1. C7H9NOS (No. 156): ML-DFT (r2SCAN) hole mass 6.7 m_e
2. NaBaP3O6N3H3 (C2/m): ML-DFT (r2SCAN) hole mass 5.4 m_e
3. TlYP2S6 (No. 4), carriers: both: ML-HSE06 with spin-orbit coupling where it matters, averaged at 300 K mean hole mass in HSE06 1.26 mₑ
4. Ni3MnO4 (No. 109): ML-r²SCAN+U hole mass 1.87 m_e
5. Sr3Y2V3CdO13 (No. 146): ML-r²SCAN+U hole mass 7.4 m_e
6. YCeIr2O6 (R3): ML-r²SCAN+U hole mass 7.7 m_e
7. MgV13O14F43 (No. 5): ML-r²SCAN+U hole mass 30.0 m_e
8. SrAg2HfF8 (No. 47): ML-DFT (r2SCAN) hole mass 13.1 m_e